AgOsOI₄ [P1̄] by ML-r2SCAN+rVV10 -> cohesive energy with spin-orbit coupling 3.00 eV/atom